Surrogate-model predictions

[ML-HSE06] zinc-blende BN, P on B's site next to interstitial Mn: pair binding energy (P_B(+2) + Mn_i(+2) → P_B–Mn_i(+4)) = -2.47 eV
[estimated HSE06] sapphire (Al2O3), nearest-neighbour pair of Ge occupying one Al site and the As-on-O substitution: defect-pair binding energy for As_O(-1) + Ge_Al(-1) → As_O–Ge_Al(-2) = 0.56 eV
[estimated HSE06] c-BAs, Se at an As site next to a Sr atom occupying a B site: pair binding energy for a Fermi level at the valence band's top = 0.39 eV
[ML-predicted r2SCAN] TiO2, Be substituting Ti and migrating via a Ti vacancy in the -6 charge state, rutile: migration barrier = 1.46 eV
[ML-predicted HSE06] β-Si3N4, As on N's site next to Na on Si's site (remark: shallow levels aren't counted): transition level for -2/-3 relative to the VBM = 3.82 eV
[surrogate HSE06] α-quartz SiO2, strontium at a silicon site beside a Li_Si substitution (remark: shallow levels aren't counted): transition level above valence band (+1/0) = 1.64 eV
[ML-predicted HSE06] wurtzite AlN, Se on N's site next to interstitial Cl: pair binding energy at total charge +1 = 0.18 eV
[surrogate HSE06] polar orthorhombic HfO2 (Pca21), manganese atom at an interstitial site beside a vacant oxygen site: energy released by the reaction v_O(+2) + Mn_i(0) → v_O–Mn_i(+2) = 1.06 eV
[estimated HSE06] cubic Y2O3, one Be atom in an interstitial position and one Zr atom in place of a host Y atom side by side (remark: shallow levels aren't counted): ε(+1/0) above the valence band maximum = 5.06 eV
[estimated HSE06] zinc-blende AlAs, nearest-neighbour pair of the Sn_Al substitutional defect and I occupying one As site: binding energy of the neutral pair = 0.38 eV
[estimated HSE06] bulk 2H-WS2, nearest-neighbor pair of a missing tungsten atom and a zirconium atom occupying a tungsten site: binding energy (positive if they attract) (between neutral defects) = 1.12 eV
[surrogate r2SCAN] Cu2O, interstitially diffusing As, q = -1, cuprite: migration energy = 0.57 eV
[estimated r2SCAN] MgO, vacancy-mediated Sr_Mg (V_Mg partner) [-2], rock-salt: rate-limiting migration barrier = 2.37 eV
[ML-predicted r2SCAN] NiSi2, Ga_Si–V_Si pair, fluorite-type: rate-limiting migration barrier = 1.77 eV
[ML-estimated HSE06] rhombohedral LaAlO3, F_i interstitial beside barium on the lanthanum site: charge-conserving binding energy for Ba_La(-1) + F_i(+1) → Ba_La–F_i(0) = 0.77 eV
[ML-predicted HSE06] wurtzite ZnO, Al substituting for Zn next to an interstitial Na atom: charge-neutral pair binding energy = -0.55 eV
[ML-predicted HSE06] rutile GeO2, F on O's site next to Mo on Ge's site (remark: shallow levels aren't counted): thermodynamic +3/+2 level above the valence band = 1.8 eV
[estimated HSE06] β-Ga2O3, Ge at a site normally held by Ga and the Sr-on-Ga substitution side by side: complex binding energy with E_F at mid-gap = 0.48 eV
[ML-estimated HSE06] hafnon (HfSiO4), Mo substituting for Hf as a nearest neighbour of a single Mn atom replacing Hf: binding energy (positive if they attract) (Mn_Hf(-1) + Mo_Hf(0) → Mn_Hf–Mo_Hf(-1)) = 0.37 eV
[ML-estimated r2SCAN] ZrSiO4 (I41/amd), Se(O) diffusing via V(O), q = 0, zircon-type: hopping barrier for long-range diffusion = 4.15 eV
[estimated r2SCAN] Si2N2O (Cmc21), interstitial Mn diffusion, orthorhombic, charge +1: migration enthalpy = 0.35 eV
[ML-HSE06] CaF2 (Fm-3m), C substituting for Ca directly beside Al on the Ca sublattice (remark: shallow levels aren't counted): -4/-5 level relative to the VBM = 9.21 eV
[ML-predicted HSE06] diamond cubic Si (Fd-3m), extra, interstitial Cr atom paired with interstitial Si (remark: shallow levels aren't counted): transition level for +2/+1 relative to the VBM = 0.07 eV
[estimated HSE06] Ge-I, nearest-neighbor pair of a Li_i interstitial and an extra, interstitial Cl atom: binding energy (positive if they attract) (Cl_i(+1) + Li_i(+1) → Cl_i–Li_i(+2)) = 0.03 eV